# Neural-network predictions for real and hypothetical materials (not first-principles results)

According to ML-r²SCAN, orthorhombic Ba(IO₃)₂ (space group Fdd2, orthorhombic) has a static dielectric constant of 9.0.